# Neural-network predictions for materials that may not exist (not simulated directly)

ML-DFT-r2SCAN gives Ba₆Ge₅OSe₁₅ [C222₁] a bulk modulus B of 30.3 GPa.

ML-DFT-PBEsol gives ThFe2GeC [P4mm] a bulk modulus B of 175 GPa.

ML-DFT-r2SCAN predicts that Ga₂ZnRh₄Mn [P4/mmm] has a bulk modulus B of 204 GPa.

ML-DFT-r2SCAN predicts that PaPb₂K₃O₆ [P-3m1] has a bulk modulus B of 43.8 GPa.

ML-DFT-r2SCAN gives AuYCaSe₃ [P2₁/m] a bulk modulus B of 50.6 GPa.

ML-DFT-r2SCAN predicts that SnPb₁₅O₁₇ [Pmm2] has a bulk modulus B of 28.8 GPa.

ML-DFT-PBEsol predicts that GaMn₂MgC₂ [C2/c] has a bulk modulus B of 152 GPa.

ML-DFT-r2SCAN gives Hf₇Si₄N₁₃ [R-3m] a bulk modulus B of 163 GPa.